β-W(110)/Ca2Al2O5(010) Schottky contact | ML-r2SCAN+rVV10 with HSE06 band edges (remark: this method failed a lab check) | Schottky barrier height for electrons: 1.5 eV
CuAl2(211)/TaRuSb(100) Schottky contact | ML-r2SCAN+rVV10 with HSE06 band edges (remark: this method failed a lab check) | Schottky barrier height for electrons: 0.4 eV
P63/mmc Ti(10-10) on Pnma MoO3(100) | ML-r2SCAN+rVV10 with HSE06 band edges (remark: this method failed a lab check) | Schottky barrier height for electrons: 0.1 eV
Pt2Ge3(001)/Cs2PbCl6(111) Schottky contact | ML-r2SCAN+rVV10 with HSE06 band edges (remark: this method failed a lab check) | Schottky barrier height for electrons: -0.1 eV
Pd2B(110)/tetragonal PbTiO3(100) Schottky contact | ML-r2SCAN+rVV10 with HSE06 band edges (remark: this method failed a lab check) | Schottky barrier height for electrons: 0.8 eV
YPt3(110)/SnO2(100) Schottky contact | ML-r2SCAN+rVV10 with HSE06 band edges (remark: this method failed a lab check) | Schottky barrier height for electrons: -0.2 eV
WC(10-10)/rhombohedral MoS2(0001) Schottky contact | ML-r2SCAN+rVV10 with HSE06 band edges (remark: this method failed a lab check) | Schottky barrier height for electrons: 1.0 eV
LaCu2(10-10)/BiSe2(10-1) Schottky contact | ML-r2SCAN+rVV10 with HSE06 band edges (remark: this method failed a lab check) | Schottky barrier height for electrons: 0.3 eV
Zr5Ge3(10-10)/YNbO4(010) Schottky contact | ML-r2SCAN+rVV10 with HSE06 band edges (remark: this method failed a lab check) | Schottky barrier height for electrons: 0.7 eV
HfGe2(001)/Ba3Nb2O8(01-15) Schottky contact | ML-r2SCAN+rVV10 with HSE06 band edges (remark: this method failed a lab check) | Schottky barrier height for electrons: 1.9 eV
Au(111)/ScTaO4(110) Schottky contact | ML-r2SCAN+rVV10 with HSE06 band edges (remark: this method failed a lab check) | Schottky barrier height for electrons: 2.6 eV
LaMg3(100)/TaBO4(110) Schottky contact | ML-r2SCAN+rVV10 with HSE06 band edges (remark: this method failed a lab check) | Schottky barrier height for electrons: 0.8 eV
monoclinic MoO2(10-1)/YF3(101) Schottky contact | ML-r2SCAN+rVV10 with HSE06 band edges (remark: this method failed a lab check) | Schottky barrier height for electrons: 4.2 eV
Mg(10-10)/AgAuF4(110) Schottky contact | ML-r2SCAN+rVV10 with HSE06 band edges (remark: this method failed a lab check) | Schottky barrier height for electrons: 0.7 eV
TiAl(101)/orthorhombic Cu2ZnGeS4(010) Schottky contact | ML-r2SCAN+rVV10 with HSE06 band edges (remark: this method failed a lab check) | Schottky barrier height for electrons: 0.8 eV
TaTe4(110)/AgGaTe2(103) Schottky contact | ML-r2SCAN+rVV10 with HSE06 band edges (remark: this method failed a lab check) | Schottky barrier height for electrons: 0.7 eV